{"compound": "bilayer Mg2Al2Se5", "method": "ML-r2SCAN+rVV10", "remark": "this method failed a lab check", "work of separation [J/m²]": 0.239}